Neural-network predictions for real and hypothetical materials (not simulated directly)

With ML-r2SCAN+rVV10 with HSE06 band edges, we obtain for 1L-SnO/Sb (0001) (remark: this method failed a lab check) a φBn of 1.9 eV.